# Estimates from a network trained on simulations for real and hypothetical materials (not first-principles results)

ML-r2SCAN gives Sr2TiCrIrO9 (space group #149) a c-axis electron effective mass of 14.2 m₀. ML-r2SCAN predicts that SrCa2Al2N4 (space group #9) has a c-axis electron effective mass of 0.50 m₀. ML-r²SCAN+rVV10 predicts that S14H10F2Ba2 (space group #119) has a c-axis electron effective mass of 1.39 m₀. ML-r2SCAN predicts that Ba3MgAsPN6 (space group #4) has a c-axis electron effective mass of 0.85 m₀. ML-r2SCAN predicts that BaRa2Y2Ga6O17 (space group Cm) has a c-axis electron effective mass of 2.65 m₀. ML-r2SCAN predicts that La2Cu6SnTe6Se (space group #11) has a c-axis electron effective mass of 0.51 m₀. ML-r2SCAN gives Na3Sr3MnNbO8 (space group #70) a c-axis electron effective mass of 1.62 m₀. ML-r²SCAN+U+rVV10 predicts that K2WCl2F4 (space group #2) has a c-axis electron effective mass of 13.7 m₀. ML-r2SCAN gives Ba8Bi3AsSe2 (space group P21/m) a c-axis electron effective mass of 0.274 m₀. ML-r2SCAN gives Fr3La(PO4)2 (space group P-3m1) a c-axis electron effective mass of 0.56 m₀. ML-r²SCAN+rVV10 gives BaSr3Li4Al12N16 (space group #26) a c-axis electron effective mass of 0.89 m₀. ML-r²SCAN+rVV10 predicts that Tm2Al7Zn22P7S25 (space group Fdd2) has a c-axis electron effective mass of 0.53 m₀. ML-r2SCAN gives KAl5Ti2O12 (space group Pbam) a c-axis electron effective mass of 4.1 m₀. ML-r²SCAN+U gives Li4CoAuO5 (space group #63) a c-axis electron effective mass of 5.9 m₀. ML-r²SCAN+rVV10 predicts that BaSc2Se4 (space group #12) has a c-axis electron effective mass of 0.81 m₀. ML-r2SCAN predicts that Sc2SnS5 (space group Imm2) has a c-axis electron effective mass of 1.14 m₀. ML-r2SCAN gives CaLa2SnO6 (space group #148) a c-axis electron effective mass of 0.73 m₀. ML-r2SCAN gives SrBr2F8 (space group #97) a c-axis electron effective mass of 1.51 m₀. ML-r2SCAN predicts that Ba3SeO4Cl2 (space group #38) has a c-axis electron effective mass of 2.60 m₀. ML-r2SCAN predicts that Ba2Sr3Ca5C10O30 (space group #35) has a c-axis electron effective mass of 1.61 m₀. ML-r2SCAN predicts that ZnPF7 (space group #99) has a c-axis electron effective mass of 0.70 m₀. ML-r2SCAN gives K2YAs5O15 (space group #127) a c-axis electron effective mass of 0.39 m₀. ML-r²SCAN+rVV10 gives Sr2MgBiP (space group #36) a c-axis electron effective mass of 0.59 m₀. ML-r2SCAN gives Sr2ScCu2GaO7 (space group #46) a c-axis electron effective mass of 0.78 m₀.